crystal & symmetry & method & result \\
\hline
lithium aluminum niobium nitride (LiAl2NbN4) & Pmn21, no. 31 & ML-r²SCAN & ion-clamped dielectric constant 5.14 \\
Cs2 H2 O4 Si1 & C2/c, no. 15 & ML-r²SCAN & high-frequency dielectric constant ε∞ (r2SCAN) 2.52 \\
Cu1 Hg1 I6 K1 Zn1 & C2/m, no. 12 & ML-r²SCAN & high-frequency dielectric constant ε∞ (r2SCAN) 4.48 \\
O12 Rb2 Si1 Te3 & R-3m, no. 166 & ML-r²SCAN & high-frequency dielectric constant ε∞ (r2SCAN) 3.53 \\